Output of a DFT surrogate for real and hypothetical materials (not first-principles results).

- Ia-3d Y3Al5O12(110) on R-3m RbTbSe2(0001): ML-r²SCAN+rVV10 (remark: this method failed a lab check) separation work 0.77 J m-2
- ZnPtF6(01-12)/Cu2S(100): ML-r²SCAN+rVV10 (remark: this method failed a lab check) separation work 0.43 J m-2
- CsBr(110)/KNbO3(100): ML-r²SCAN+rVV10 (remark: this method failed a lab check) separation work 0.39 J m-2
- Pm-3m KMgF3(100) on P-3m1 MgI2(0001): ML-r²SCAN+rVV10 (remark: this method failed a lab check) separation work 0.26 J m-2